Estimates, from a fitted model

Typical value at room temperature, ML-estimated point of fusion of Yb₁₃W (Fm3̄c): 1017 K